Estimates for ideal, clean interfaces

Pd<sub>4</sub>Se(100)/molybdenum(110) junction / ML-predicted r2SCAN+rVV10 / separation work 4.58 J m⁻²
titanium disilicide (010) (Fddd)/CaMg<sub>2</sub>Bi<sub>2</sub>(10-11) junction / ML-predicted r2SCAN+rVV10 (remark: this method failed a lab check: work of separation) / separation work 1.11 J m⁻²
Hf<sub>3</sub>Si<sub>2</sub>(100)/Cu<sub>6</sub>Sn<sub>5</sub>(001) junction / ML-predicted r2SCAN+rVV10 / separation work 3.25 J m⁻²
Ir<sub>3</sub>Si(110)/Nb<sub>6</sub>C<sub>5</sub>(110) junction / ML-predicted r2SCAN+rVV10 / separation work 5.4 J m⁻²
I4/mmm BaO2(001) on R-3m B6O(01-12) / ML-predicted r2SCAN+rVV10 / separation work 3.17 J m⁻²
strontium cyanamide (11-20)/iron diselenide (101) junction / ML-predicted r2SCAN+rVV10 / separation work 0.56 J m⁻²
P63/mcm Hf5Ge3(0001) on R-3m RbErS2(0001) / ML-predicted r2SCAN+rVV10 (remark: this method failed a lab check: work of separation) / separation work 0.78 J m⁻²
Pd<sub>3</sub>Sn(100)/cadmium fluoride (111) junction / ML-predicted r2SCAN+rVV10 (remark: this method failed a lab check: work of separation) / separation work 0.75 J m⁻²
rubidium selenide (111)/silver aluminum sulfide (103) junction / ML-predicted r2SCAN+rVV10 / separation work 0.44 J m⁻²
dysprosium chloride (001)/Ba<sub>2</sub>BiSbO<sub>6</sub>(01-12) junction / ML-predicted r2SCAN+rVV10 / separation work 0.33 J m⁻²
nickel nitride (10-11)/cubic copper(I) iodide (110) junction / ML-predicted r2SCAN+rVV10 (remark: this method failed a lab check: work of separation) / separation work 1.8 J m⁻²
P63/mcm Zr5Al3C(10-10) on Pa-3 RuS2(100) / ML-predicted r2SCAN+rVV10 (remark: this method failed a lab check: work of separation) / separation work 2.97 J m⁻²
pentamolybdenum trisilicide (100)/copper dialuminide (101) junction / ML-predicted r2SCAN+rVV10 / separation work 3.82 J m⁻²
palladium(111)/V<sub>3</sub>B<sub>4</sub>(001) junction / ML-predicted r2SCAN+rVV10 / separation work 4.8 J m⁻²
hexagonal gallium nitride (0001)A/gallium selenide (0001) (P6<sub>3</sub>/mmc) junction / ML-predicted r2SCAN+rVV10 / separation work 0.6 J m⁻²
nickel germanide (111) (MnP structure) with a nickel(001) overlayer / ML-predicted r2SCAN+rVV10 (remark: this method has passed no lab check, and failed one on pairs that react) / ideal work of separation (W<sub>sep</sub>) 3.68 J m⁻²
YZn(111)/beryllium(0001) junction / ML-predicted r2SCAN+rVV10 / separation work 2.58 J m⁻²
rhodium silicide (110)/calcium zirconate (001) junction / ML-predicted r2SCAN+rVV10 (remark: this method failed a lab check: work of separation) / separation work 1.36 J m⁻²
Fm-3m PbS(110) on I-42d CuInSe2(101) / ML-predicted r2SCAN+rVV10 / separation work 0.54 J m⁻²
argon(110)/potassium selenide (111) junction / ML-predicted r2SCAN+rVV10 / separation work 0.07 J m⁻²
cadmium cyanamide (11-20)/hafnium triselenide (001) junction / ML-predicted r2SCAN+rVV10 / separation work 0.37 J m⁻²
potassium peroxide (110)/strontium oxide (100) junction / ML-predicted r2SCAN+rVV10 / separation work 0.43 J m⁻²
Pm-3m LaPd3(110) on P6/mmm NbB2(0001) / ML-predicted r2SCAN+rVV10 / separation work 4.12 J m⁻²
hexagonal cobalt(10-10)/cadmium diarsenide (100) junction / ML-predicted r2SCAN+rVV10 (remark: this method failed a lab check: work of separation) / separation work 1.97 J m⁻²